amorphous Ta75Zr25 oxide | ML-r²SCAN+rVV10 (remark: a learned potential made the glass) | energy of formation: -3.17 eV atom⁻¹